Estimated by a model fitted to DFT

1. zinc-blende GaAs, single Cl interstitial directly beside S occupying one As site: estimated HSE06 reaction energy gain for S_As(+1) + Cl_i(+1) → S_As–Cl_i(+2) 0 eV
2. 4H-SiC in P63mc, interstitial Co next to interstitial vanadium (V, which isn't a vacancy): ML-predicted hybrid DFT (HSE06) (remark: shallow levels aren't counted) transition level above valence band (+3/+2) 0.62 eV
3. BN in F-43m, nearest-neighbour pair of an extra H atom between lattice sites and an interstitial Cr atom: ML-estimated HSE06 binding energy at E_F = the valence band's top -0.73 eV
4. monoclinic HfO2, Li_Hf-Cu_i pair: ML-HSE06 E_B (neutral) 7.24 eV
5. cubic diamond (C), extra, interstitial hydrogen atom beside scandium in place of one carbon atom: ML-estimated HSE06 binding energy evaluated at mid-gap 2.27 eV
6. SiGe, ordered as zinc blende (the real alloy is random), Fe_Ge substitution paired with yttrium on the silicon site: ML-predicted HSE06 binding energy (positive if they attract) (between neutral defects) 0.86 eV
7. monoclinic ZrO2 in P21/c, substitutional Al on the Zr sublattice paired with Sb in place of one Zr atom: surrogate HSE06 complex binding energy with E_F at mid-gap 0.41 eV
8. bixbyite Sc2O3, 0 state of interstitial Pd atoms: ML-estimated r2SCAN migration barrier 1 eV
9. rutile SnO2, Nb replacing a Sn atom next to an extra, interstitial Cr atom: ML-estimated HSE06 (remark: shallow levels aren't counted) +3/+2 level relative to the VBM 1.99 eV
10. rock-salt MgO, substitutional Ge on the Mg site directly beside K occupying one Mg site: ML-predicted HSE06 binding energy (positive if they attract) (between neutral defects) 3.97 eV
11. wurtzite GaN in P63mc, Sn on Ga's site next to interstitial O: surrogate HSE06 charge-neutral pair binding energy 0.66 eV
12. zircon (ZrSiO4), C substituting for O and Mn at a site normally held by Zr on neighbouring sites: ML-predicted HSE06 (remark: shallow levels aren't counted) thermodynamic charge transition level (-1/-2) from the valence band 4.25 eV
13. crystalline InGaZnO4, with Ga and Zn ordered in rows, Re on Zn's site next to W on In's site: estimated HSE06 (remark: shallow levels aren't counted) ε(+2/+1) − E_V 2.92 eV
14. α-quartz SiO2 in P3221, complex of niobium substituting for silicon and substitutional niobium on the silicon sublattice: ML-estimated HSE06 energy lowering upon pairing, Nb_Si(+1) + Nb_Si(+1) → Nb_Si–Nb_Si(+2) -0.62 eV
15. ZnO, complex formed by a substitutional Al impurity at the Zn site and vanadium at an interstitial site: estimated HSE06 Eb (Al_Zn[+] + vanadium_i[3+] -> (Al_Zn-vanadium_i)[4+], positive means attraction) -1.56 eV
16. β-Ga2O3 in C2/m, P on O's site next to interstitial vanadium (V, which isn't a vacancy): estimated HSE06 (remark: shallow levels aren't counted) transition level (6+/4+) above E_v 1.15 eV
17. BAs in F-43m, +1 state of Mo on B moving with a neighbouring V_B, zinc-blende: ML-predicted HSE06 hopping barrier for long-range diffusion 3.88 eV
18. theta-Al2O3 in C2/m, substitutional Mo on the Al sublattice next to a K interstitial: ML-predicted HSE06 pair binding energy at total charge +1 0.24 eV
19. TiO2 in P42/mnm, As_O-V_O pair carrying total charge +1, rutile: surrogate r2SCAN diffusion barrier 1.83 eV
20. quartz-type GeO2, N on the O sublattice next to the Se_O substitutional defect: estimated HSE06 (remark: shallow levels aren't counted) energy of the +2/+1 transition above the valence band top 1.26 eV
21. silicon, Pt on Si's site next to interstitial N: ML-estimated HSE06 (remark: shallow levels aren't counted) transition level for +1/0 relative to the VBM 0.34 eV
22. germanium, Cr_i carrying total charge +3: estimated HSE06 migration energy 0.96 eV
23. bixbyite Y2O3 in Ia-3, No. 206, interstitial vanadium diffusion, q = 0: surrogate r2SCAN meta-GGA migration barrier 1.62 eV
24. bixbyite In2O3, complex of one S atom in place of a host O atom and C substituting for O at nearest-neighbour separation: ML-predicted HSE06 energy released by the reaction C_O(+6) + S_O(+2) → C_O–S_O(+8) -2.28 eV
25. hafnon, HfSiO4, Y on the Hf site beside C substituting for Hf: surrogate HSE06 energy gain upon C_Hf(-4) + Y_Hf(-1) → C_Hf–Y_Hf(-5) -0.88 eV
26. zinc-blende InP in F-43m, complex of Zn substituting for In and Ni on the In sublattice at nearest-neighbour separation: estimated HSE06 binding energy (positive if they attract) (Fermi level at the conduction band's bottom) -0.26 eV
27. fluorite CaF2, C occupying one F site in the first coordination shell of one Y atom in place of a host Ca atom: ML-predicted HSE06 charge-neutral pair binding energy 4.9 eV